# Surrogate-model predictions

We ran ML-r²SCAN+rVV10 on a RuO2(110) [P4_2/mnm]/Pd4Se(100) [P-42_1c] stack and found that its Φ(film) − Φ(substrate) is 0.64 eV.
When a MoO2(10-1) [P2_1/c]/Hf3Al3C5(0001) [P6_3/mmc] stack is calculated with ML-r²SCAN+rVV10, the Φ(film) − Φ(substrate) is 2.02 eV.
When P63/mmc Sr(10-11) on C2/m NbSb2(20-1) is calculated with ML-r²SCAN+rVV10, the Φ(film) − Φ(substrate) is -2.31 eV.
When a TiC(100) [Fm-3m]/W2B(211) [I4/mcm] stack is calculated with ML-r²SCAN+rVV10, the Φ(film) − Φ(substrate) is -0.33 eV.
When a NdZn(110) [Pm-3m]/ZrB2(10-11) [P6/mmm] stack is calculated with ML-r²SCAN+rVV10, the Φ(film) − Φ(substrate) is -0.78 eV.
When a GdSb(100) [Fm-3m]/MoP(10-11) [P-6m2] stack is calculated with ML-r²SCAN+rVV10, the Φ(film) − Φ(substrate) is -0.30 eV.
When a PdSb2(110) [Pa-3]/Ir2Si(010) [Pnma] stack is calculated with ML-r²SCAN+rVV10, the Φ(film) − Φ(substrate) is -0.74 eV.
We ran ML-r²SCAN+rVV10 on a Nb2C(011) [Pnma]/NdS(100) [Fm-3m] stack and found that its Φ(film) − Φ(substrate) is 1.52 eV.
When a Zr5Si3(10-10) [P6_3/mcm]/Ti3AlC2(0001) [P6_3/mmc] stack is calculated with ML-r²SCAN+rVV10, the Φ(film) − Φ(substrate) is -0.88 eV.
When a Na(110) [Im-3m]/Zr2Se(010) [Pnnm] stack is calculated with ML-r²SCAN+rVV10, the Φ(film) − Φ(substrate) is -0.81 eV.
When a Mo(100) [Im-3m]/Ti2InN(0001) [P6_3/mmc] stack, coincidence cell 3 is calculated with ML-r²SCAN+rVV10, the Φ(film) − Φ(substrate) is -0.81 eV.
We ran ML-r²SCAN+rVV10 on Fm-3m NdS(100) on P4/nmm Ta2Se(001) and found that its Φ(film) − Φ(substrate) is -1.37 eV.
When P213 CoSi(110) on Cmcm NbB(111) is calculated with ML-r²SCAN+rVV10, the Φ(film) − Φ(substrate) is 0.87 eV.
We ran ML-r²SCAN+rVV10 on P6/mmm YCu5(0001) on P63/mmc Tb(10-11) and found that its Φ(film) − Φ(substrate) is 1.40 eV.
We ran ML-r²SCAN+rVV10 on Pm-3m TmTl(110) on P63/mmc Os(0001) and found that its Φ(film) − Φ(substrate) is -1.61 eV.
When a Ta2B(001) [I4/mcm]/PtSi(011) [Pnma] stack is calculated with ML-r²SCAN+rVV10, the Φ(film) − Φ(substrate) is -0.01 eV.
When a TaTe4(100) [P4/mcc]/Mg(10-10) [P6_3/mmc] stack is calculated with ML-r²SCAN+rVV10, the Φ(film) − Φ(substrate) is 1.22 eV.
When Pm-3m Ni3Ge(100) on P4/mmm BaNb4O6(001) is calculated with ML-r²SCAN+rVV10, the Φ(film) − Φ(substrate) is 1.99 eV.
When a Na(100) [Im-3m]/Hf(0001) [P6_3/mmc] stack is calculated with ML-r²SCAN+rVV10, the Φ(film) − Φ(substrate) is -1.95 eV.
We ran ML-r²SCAN+rVV10 on a Ni3Se2(10-11) [R32]/Au(110) [Fm-3m] stack and found that its Φ(film) − Φ(substrate) is -0.45 eV.
We ran ML-r²SCAN+rVV10 on a Sb2Te(0001) [P-3m1]/LiGa(111) [Fd-3m] stack and found that its Φ(film) − Φ(substrate) is 1.36 eV.
We ran ML-r²SCAN+rVV10 on an Al(100) [Fm-3m]/RuO2(101) [P4_2/mnm] stack and found that its Φ(film) − Φ(substrate) is -1.00 eV.
When an YIr2(100) [Fd-3m]/TiN(100) [Fm-3m] stack is calculated with ML-r²SCAN+rVV10, the Φ(film) − Φ(substrate) is 1.75 eV.
When a Li(111) [Im-3m]/HgIn(01-12) [R-3m] stack is calculated with ML-r²SCAN+rVV10, the Φ(film) − Φ(substrate) is -1.19 eV.
We ran ML-r²SCAN+rVV10 on a Pd2Si(10-10) [P-62m]/HfN(100) [Fm-3m] stack and found that its Φ(film) − Φ(substrate) is 2.63 eV.
We ran ML-r²SCAN+rVV10 on a ThGe(100) [Fm-3m]/YPd3(110) [Pm-3m] stack and found that its Φ(film) − Φ(substrate) is -0.62 eV.
When a VNi3(112) [I4/mmm]/ZrSi(111) [Cmcm] stack is calculated with ML-r²SCAN+rVV10, the Φ(film) − Φ(substrate) is 0.86 eV.
When a CoAl(111) [Pm-3m]/Cu(111) [Fm-3m] stack is calculated with ML-r²SCAN+rVV10, the Φ(film) − Φ(substrate) is -0.46 eV.
We ran ML-r²SCAN+rVV10 on a Pm(0001) [P6_3/mmc]/HfB2(10-11) [P6/mmm] stack and found that its Φ(film) − Φ(substrate) is -0.98 eV.
When a BiTi8O7(010) [Cmmm]/V(110) [Im-3m] stack is calculated with ML-r²SCAN+rVV10, the Φ(film) − Φ(substrate) is -1.66 eV.
We ran ML-r²SCAN+rVV10 on P63/mmc Mg(0001) on Pa-3 PdSb2(111) and found that its Φ(film) − Φ(substrate) is -0.57 eV.
We ran ML-r²SCAN+rVV10 on Fm-3m Al(100) on Pnma NiSi(001) and found that its Φ(film) − Φ(substrate) is -0.23 eV.